Machine-learning estimates, not calculations

crystal	case	theory	migration barrier [eV]
4H-SiC	interstitial W (W_{i}) diffusion, +3 charge state	ML-HSE06	2.42